Estimates, from a fitted model

ML-estimated band gap [eV]
Na$_{3}$GaAs$_{2}$: 1.1
AgErSnSe$_{4}$: 1.1
Sn$_{0.87}$Ge$_{0.13}$S: 1.2
InFeCuO4: 1.8
K2LiAuCl6: 2.0
YbP$_{2}$BiO$_{8}$: 3.5
Al$_{0.9}$Ga$_{0.1}$As$_{0.42}$Sb$_{0.58}$ (#216): 1.5
Zr$_{2}$Cd$_{9}$Fe$_{6}$O$_{22}$: 2.2
B$_{0.85}$Si$_{0.15}$: 1.2
MoWO$_{4}$: 0.9
BaGdAgS3: 2.5
TeTlSe2: 0.79
B$_{9}$Te$_{0.15}$H$_{4}$S$_{2.85}$: 3.3
CsSnCl$_{0.6}$Br$_{2.4}$: 2.0
ZnTe$_{0.92}$Sn$_{0.08}$ (#216): 1.9
Tl$_{1.97}$Li$_{0.03}$TeS$_{3}$: 1.6
SnPb0.87Ge0.13S3: 1.4
Ni$_{3}$TeS$_{1.2}$O$_{4.8}$: 2.5
AgO$_{4}$PRb$_{2}$: 3.6
NaCa$_{2}$Nb$_{3}$O$_{10}$: 3.7
Sn$_{0.8}$Co$_{0.2}$C$_{2}$: 1.6
Cu$_{0.6}$Mg$_{0.4}$WO$_{4}$: 2.3
In$_{0.3}$Ga$_{0.7}$AgSe$_{2}$: 1.6
ScBrS: 3.1
Cu$_{2}$PbO$_{4}$: 1.2
TaSCl3: 2.3
In$_{0.53}$Ga$_{0.3145}$Na$_{0.0555}$Al$_{0.1}$As: 1.0
ZrO$_{1.84}$As$_{0.16}$: 3.4
CuAsPtSe$_{2}$: 0.57
Ba3MnO6 (Cmmm): 0.9
In0.3Sb2.7S4 (R-3m): 1.5
LiCo2As3O10: 3.4